Q: What does ML-r2SCAN+rVV10 with HSE06 band edges give for AgLaOS (102) contacted by WC (10-10) (remark: this method failed a lab check)?
A: The E_c − E_F at the interface is 1.20 eV.

Task: estimate the ML-r2SCAN+rVV10 with HSE06 band edges result for Fm-3m Ir(100) on Fm-3m PbPo(100) (remark: this method failed a lab check).
Answer: E_c − E_F at the interface -0.22 eV

Task: estimate the ML-r2SCAN+rVV10 with HSE06 band edges result for Pmmn Cu3Al(001) on I-42d CuGaSe2(101) (remark: this method failed a lab check).
Answer: E_c − E_F at the interface 0.55 eV

Q: What does ML-r2SCAN+rVV10 with HSE06 band edges give for R-3m As(0001) on R-3c AlF3(01-12) (remark: this method failed a lab check)?
A: The E_c − E_F at the interface is 1.74 eV.

Task: estimate the ML-r2SCAN+rVV10 with HSE06 band edges result for RbSmS₂ (0001) contacted by WSi₂ (001), lattice match 2 (remark: this method failed a lab check; 4f levels left out).
Answer: E_c − E_F at the interface 2.84 eV

Q: What does ML-r2SCAN+rVV10 with HSE06 band edges give for Fm-3m PrH2(111) on R-3 MgTiO3(0001) (remark: this method failed a lab check; 4f levels left out)?
A: The E_c − E_F at the interface is 0.58 eV.

Q: What does ML-r2SCAN+rVV10 with HSE06 band edges give for RbSmS₂ (10-14) contacted by VIr₃ (100) (remark: this method failed a lab check; 4f levels left out)?
A: The E_c − E_F at the interface is 0.57 eV.

Task: estimate the ML-r2SCAN+rVV10 with HSE06 band edges result for BaO (100) contacted by Ac (100) (remark: this method failed a lab check).
Answer: E_c − E_F at the interface -0.01 eV

Q: What does ML-r2SCAN+rVV10 with HSE06 band edges give for I41md NbAs(001) on Fddd Sc2Se3(001) (remark: this method failed a lab check)?
A: The E_c − E_F at the interface is 0.24 eV.

Task: estimate the ML-r2SCAN+rVV10 with HSE06 band edges result for Te₄O₉ (0001) contacted by PtSn (10-10) (remark: this method failed a lab check).
Answer: E_c − E_F at the interface 0.41 eV

Q: What does ML-r2SCAN+rVV10 with HSE06 band edges give for MgAl₂O₄ (100) contacted by TiAlN₂ (110) [rock salt (100)] (remark: this method failed a lab check)?
A: The E_c − E_F at the interface is 2.46 eV.

Task: estimate the ML-r2SCAN+rVV10 with HSE06 band edges result for Rb₂PtCl₆ (111) contacted by Pt (110), lattice match 3 (remark: this method failed a lab check).
Answer: E_c − E_F at the interface 0.54 eV

Q: What does ML-r2SCAN+rVV10 with HSE06 band edges give for Fd-3m ZrW2(111) on Fm-3m AgBr(111) (remark: this method failed a lab check)?
A: The E_c − E_F at the interface is 0.38 eV.

Q: What does ML-r2SCAN+rVV10 with HSE06 band edges give for Fm-3m Ir(100) on F-43m BeSe(100) (remark: this method failed a lab check)?
A: The E_c − E_F at the interface is 2.25 eV.

Q: What does ML-r2SCAN+rVV10 with HSE06 band edges give for Fm-3m Co2MnGa(110) on Immm K2PtS2(001), fit 3 (remark: this method failed a lab check)?
A: The E_c − E_F at the interface is 1.79 eV.

Q: What does ML-r2SCAN+rVV10 with HSE06 band edges give for Ba₂ZrO₄ (001) contacted by TiSe (10-10) (remark: this method failed a lab check)?
A: The E_c − E_F at the interface is 3.01 eV.

Q: What does ML-r2SCAN+rVV10 with HSE06 band edges give for SrCaSn (100) contacted by NiSi₂ (111) (remark: this method failed a lab check)?
A: The E_c − E_F at the interface is 0.48 eV.

Task: estimate the ML-r2SCAN+rVV10 with HSE06 band edges result for P-6m2 WC(10-11) on F-43m TiPtGe(100) (remark: this method failed a lab check).
Answer: E_c − E_F at the interface 1.09 eV

Q: What does ML-r2SCAN+rVV10 with HSE06 band edges give for MgSb₂O₆ (101) contacted by Rh (100) (remark: this method failed a lab check)?
A: The E_c − E_F at the interface is 0.43 eV.

Q: What does ML-r2SCAN+rVV10 with HSE06 band edges give for Sc₂Te₃ (001) contacted by TiSe₂ (0001), lattice match 2 (remark: this method failed a lab check)?
A: The E_c − E_F at the interface is 0.62 eV.

Task: estimate the ML-r2SCAN+rVV10 with HSE06 band edges result for ZrGeO₄ (001) contacted by BaPd (010), lattice match 3 (remark: this method failed a lab check).
Answer: E_c − E_F at the interface 0.74 eV

Q: What does ML-r2SCAN+rVV10 with HSE06 band edges give for cubic ZnS (111)A contacted by Nb₃Ge (110) (remark: this method failed a lab check)?
A: The E_c − E_F at the interface is 1.28 eV.

Q: What does ML-r2SCAN+rVV10 with HSE06 band edges give for InF₃ (11-20) contacted by hexagonal C (0001) (remark: this method failed a lab check)?
A: The E_c − E_F at the interface is 0.04 eV.

Task: estimate the ML-r2SCAN+rVV10 with HSE06 band edges result for Sc₄C₃ (100) contacted by ThN (100) (remark: this method failed a lab check).
Answer: E_c − E_F at the interface 0.57 eV